Properties predicted by machine learning for possibly hypothetical materials (not first-principles results):

1. ordered GeSe<sub>0.25</sub>S<sub>0.75</sub> (P-1), gallium substitutional on germanium: an ML model of the study of a defect (r2SCAN+rVV10, against HSE06's band edges) (remark: further charges may be stable) defect formation energy for a midgap Fermi level, minimized over the allowed atomic chemical potentials 0.87 eV
2. ZrRu on GaAs(110): ML-r2SCAN meta-GGA interfacial energy per unit area (γ<sub>int</sub>) 0.67 J/m^2
3. NiFe<sub>2</sub>P<sub>5</sub> (001) surface (P4<sub>2</sub>22): ML-RPBE energy of adsorption of OH (GGA-RPBE) -0.10 eV
4. KGaS<sub>2</sub>O<sub>8</sub> (C2/m): ML-r2SCAN meta-GGA (remark: without LO-TO splitting) highest optical phonon frequency at Γ 1301 cm-1